We used a machine-learned model to estimate what the named method would give for every value below; these are not calculations or measurements. Some random noise has been added.

If you need the interface segregation energy (lowest-energy interface site minus semiconductor bulk site) for one Al atom in place of a host Ge atom at the interface of Ge(111) with an overlayer of VSn2 (relaxed from COD 1528218) (remark: an idealized interface), surrogate r2SCAN gives -0.5 eV.
For reference, the surrogate r2SCAN interface segregation energy (referenced to the dopant inside the semiconductor, negative if the best interface site attracts it) for the C interstitial sitting between the Ta film and the Si(110) surface (remark: an idealized interface) is about -2.4 eV.
In the case of the Ag(001)/rock salt-type ZrN(001) junction incorporating 1.2e15 atoms/cm² of S (remark: this method has passed no lab check, and failed one on pairs that react), the work of separation (relaxed, with the impurity staying on whichever surface gives the lower energy) from surrogate r2SCAN+rVV10 is 1.20 J/m².
Here the interfacial dopant segregation energy for an interstitial Mo atom at the plane of contact between Rh2Si and Si(111) (remark: an idealized interface) is given by surrogate r2SCAN as -2.0 eV.
